Approximate values from a learned model for known or invented materials (not simulated directly).

[ML-r2SCAN+rVV10] amorphous Sc50Ta26Hf24 oxide (remark: a learned potential made the glass): formation energy relative to the pure elements = -3.56 eV atom⁻¹
[ML-r2SCAN+rVV10] non-crystalline Te–B–Ge–Hf–O (17.3 at.% Te, 7.3 at.% B, 5.5 at.% Ge, 4.5 at.% Hf and 65.5 at.% O) (remark: a learned potential made the glass): formation energy relative to the pure elements = -1.78 eV atom⁻¹
[ML-r2SCAN+rVV10] non-crystalline Zn–In–W–O (23.8 at.% Zn, 9.3 at.% In, 7.3 at.% W and 59.6 at.% O) (remark: a learned potential made the glass): formation energy relative to the pure elements = -1.81 eV atom⁻¹
[ML-r2SCAN+rVV10] non-crystalline Zr–Hf–Lu–O–N (15.6 at.% Zr, 12.5 at.% Hf, 11 at.% Lu, 37.1 at.% O and 23.7 at.% N) (remark: a learned potential made the glass): formation energy relative to the pure elements = -2.91 eV atom⁻¹